Estimates, from a fitted model

For each compound: ML-estimated volume per atom [Å³]; ML-estimated nanoindentation hardness [GPa]
Cu2Zn2Co(SeO)2 = 14.5 3.1
FeAlPbO₄ = 13.9 5.4
ScPd5 = 15.8 2.9
Al₄Zr₃Sr₂Ba₃Se₁₇ = 27 2.8
P2₁/c AlBa₂CO₃F₅ = 13.9 2.9
Si₅NF₅ = 16.0 5.2
Na₂Mn₂Pr₀.₀₂Cr₀.₉₈O₆ = 10.8 6.8
InHSe₂O₆ = 13.6 2.5
P-1 Ni₂C₅I₄O₂ = 25 2.8
AuPF₆ = 15.0 1.5
Mo2Te4Ti = 24 3.0
Tl₂Si₂S₅ = 26 0.9
RbBa2Nb2.96Ta0.04O10 = 15.0 6.1
I4₁/amd Y₄Ge₂S₃O₇ = 15.1 6.2
AlH₂ = 11.4 2.8
AgAsFeO₂ = 14.0 3.2
Yb₉Sb₉Cd₄ = 28 2.6
Ca₂SrBaSb₂O = 29 2.9
Ga4GeSe7 = 25 3.3
Hf₂Pr = 26 1.7
Pc PrWBrO4 = 16.6 4.0
Eu₂Ge₂O₇ = 13.5 8
Ru₄KEu₂O₁₀F = 12.1 9
Cd₂SrC₂O₆F₂ = 12.7 2.4
Al₁₅Co₃Ge₄ = 15.9 6.6
RhCuTiS₄ = 17.3 3.8
EuNiP = 18.6 4.9
Hf3Fe5SBr12 = 26 1.7
Nd₃YO = 26 1.9
GeH8Na2OF6 = 10.1 1.0
CsYIr3O8 = 13.2 10
Pmc2₁ CoH₄C₆Br₂N₂ = 14.5 2.2